formula & symmetry & case & method & remark & result \\
\hline
Mg2SnGeP4 & I-4 & Se on Ge's site & an ML model of the study of a defect (r2SCAN, against HSE06's band edges) & further charges may be stable & defect's formation energy in mid-gap, under the growth that favours it 2.46 eV \\
Pd9La8Se12 & P-1 & V_La, at the chemical potential limit most favorable to the defect & ML-r2SCAN with HSE06 band edges & further charges may be stable & formation energy with Fermi level in mid gap 0.98 eV \\